Output of a DFT surrogate (not simulated directly).

With ML-r2SCAN with HSE06 band edges, we obtain for NbO on InGaAs2(001) (remark: this method failed a lab check) a Schottky barrier height for electrons of -0.05 eV.
Calculations on the 6H-SiC(000-1)/Mo2N interface with ML-r2SCAN with HSE06 band edges (remark: this method failed a lab check) yield a Schottky barrier height for electrons of 1.35 eV.
Calculations on the AlGaN2(0001)/PdSn4 interface with ML-r2SCAN with HSE06 band edges (remark: this method failed a lab check) yield a Schottky barrier height for electrons of 1.69 eV.
With ML-r2SCAN with HSE06 band edges, we obtain for the GaN(10-10)/Zr2Co interface (remark: this method failed a lab check) a Schottky barrier height for electrons of 0.76 eV.
With ML-r2SCAN with HSE06 band edges, we obtain for the CdSe(10-10)/TiNi2Ga interface (remark: this method failed a lab check) a Schottky barrier height for electrons of -0.20 eV.
Calculations on HfOs on AlGaSb2(001) with ML-r2SCAN with HSE06 band edges (remark: this method failed a lab check) yield a Schottky barrier height for electrons of 0.50 eV.
Calculations on V2AlC on Ge(001) with ML-r2SCAN with HSE06 band edges (remark: this method failed a lab check) yield a Schottky barrier height for electrons of 0.52 eV.
With ML-r2SCAN with HSE06 band edges, we obtain for the GaAs(001)/Mo2N interface (remark: this method failed a lab check) a Schottky barrier height for electrons of 0.66 eV.
Calculations on TiRu on O-terminated diamond(001) with ML-r2SCAN with HSE06 band edges (remark: this method failed a lab check) yield a Schottky barrier height for electrons of 3.56 eV.
With ML-r2SCAN with HSE06 band edges, we obtain for the In2AsP(001)/Nb3Sn interface (remark: this method failed a lab check) a Schottky barrier height for electrons of 0.01 eV.
With ML-r2SCAN with HSE06 band edges, we obtain for the GaAs(001)/V3Ir interface (remark: this method failed a lab check) a Schottky barrier height for electrons of 0.69 eV.
With ML-r2SCAN with HSE06 band edges, we obtain for the ZnO(0001)/Ti5Si3 interface (remark: this method failed a lab check) a Schottky barrier height for electrons of -0.82 eV.